None of the values below was calculated or measured; each is a machine-learned estimate of what the named method would yield. Some random noise has been added.

For reference, the ML-HSE06 total complex binding energy (summed formation energies of the neutral constituents minus that of the neutral cluster) for the vacancy-dopant cluster Te2AlV in diamond-cubic germanium is 5.40 eV.
For the defect in Si-I made by adding one Fe atom in an interstitial position to a vacancy whose nearest neighbours include three Te, ML-HSE06 gives the capture energy (drop in energy on adding one neutral interstitial to the neutral cluster) as 1.1 eV.
What does ML-HSE06 give for the binding energy (positive if they attract) (between neutral defects) of the La_Si-F_i associate in Si-I? 2.3 eV.
In the case of a cluster of two Sn and two Sb substituted next to a vacancy in diamond cubic Si (remark: all defects neutral), the total vacancy-dopant binding energy from ML-HSE06 is 4.9 eV.
Density functional theory with ML-HSE06 puts the binding energy E_b (energy released on pairing) for neutral pair from neutral constituents for Ag on Ge's site next to interstitial B in diamond-cubic Ge (Fd-3m) at 2.4 eV.
As for an yttrium-on-germanium substitution adjacent to a nickel-on-silicon substitution (Y(Ge)–Ni(Si)) in zinc-blende Si₀.₅Ge₀.₅ (an ordered alloy), the binding energy for neutral defects (energy cost of separating the pair) with ML-HSE06 comes out at about 2.1 eV.
ML-HSE06 | the O_Si-Bi_Si associate in zinc-blende SiGe (F-43m, ordered alloy phase) | binding energy (positive if they attract) (between neutral defects) | 0.8 eV
Next is a monovacancy with three P substituted in its first shell in diamond cubic Si (Fd-3m, No. 227) after capturing the Zn_i defect, where ML-HSE06 puts the neutral-interstitial binding energy at 4.9 eV.
The ML-HSE06 value of the binding energy (positive if they attract) (between neutral defects) for a Sb-on-Si substitution complexed with interstitial O in zinc blende SiGe (an ordered alloy) is about 0.62 eV.
ML-HSE06 | the complex formed when the Zn interstitial joins the dopant-decorated vacancy BV in Ge (remark: all defects neutral) | binding energy of the added interstitial | about 5.0 eV
